# Neural-network predictions for possibly hypothetical materials (not first-principles results)

- I41/amd TiO2(101) on Pmc21 ScAlN2(100) [wurtzite (11-20)], fit 3: ML-r²SCAN+rVV10 with HSE06 band edges valence band offset ΔEv (positive if lower in ScAlN2) -1.93 eV
- Re(0001)/wolframite-type MgWO4(010): ML-r²SCAN+rVV10 with HSE06 band edges Schottky barrier height for electrons 0.63 eV
- rhombohedral Ti5Al2C3(0001)/monoclinic InGa3N4(010) [wurtzite (11-20)] interface: ML-r²SCAN+rVV10 with HSE06 band edges (remark: this method failed a lab check) Schottky barrier height for electrons 0.05 eV
- N4O4Ti6Tl [Pmmn, #59]: ML-r2SCAN formation energy -2.32 eV per atom
- Ti2Mn4Ga4Cu2N11 [R-3m]: ML-r2SCAN formation energy -0.65 eV per atom
- (100) KTe2V surface [C2/m, #12]: ML-r²SCAN+rVV10 surface energy γ 0.37 J/m2
- Ca2O6TaTh [P21/m, #11]: ML-r²SCAN+U electron effective mass 1.68 m₀
- a-Al0.56Nb0.35Hf0.09O1.9: ML-r2SCAN (remark: a learned potential made the glass) static dielectric constant 14.1
- amorphous Zn42In26Sc16Sn16 oxide: ML-r2SCAN (remark: a learned potential made the glass) static dielectric constant 15.6
- As4HgIn4Se [R3m, #160], tin replacing indium (Sn_In): ML-HSE06 (remark: further charges may be stable) charge-state transition level (0/+) referenced to the VBM 0.28 eV
- WSSe monolayer (S side down) in contact with Tl(0001): ML-r²SCAN+rVV10 unrelaxed work of adhesion 0.45 J/m2
- CuFeGe3Mn6Zn3 [Amm2, #38]: ML-PBEsol electron-phonon resistivity at 300 K 69 μΩ cm
- (001) Ni3PtSc2Si4 surface [P-4m2, #115]: ML-RPBE energy of oxygen adsorption with the revised Perdew–Burke–Ernzerhof (RPBE) functional -1.62 eV
- La2Zn3Ga4 [P21/c]: ML-r2SCAN unscreened plasma frequency 2.94 eV
- P63/mmc Mg(10-10) on Pmc21 AlGaN2(010) [wurtzite (10-10)], fit 3: ML-r²SCAN+rVV10 (remark: this method failed a lab check) interfacial work of separation 2.01 J/m2
- In0.25Ga0.75As0.3125Sb0.6875/ZnCdSe (Zn fraction 0.5) heterostructure, pseudomorphic on AlSb(001): ML-HSE06 with spin–orbit coupling (remark: this method failed a lab check) valence band offset ΔEv (positive if lower in Zn0.5Cd0.5Se) 1.17 eV